Estimated by a model fitted to DFT

compound	method	W_sep [J/m²]
CrB4(101)/Ru5Si3(110) stack	ML-r²SCAN+rVV10	4.22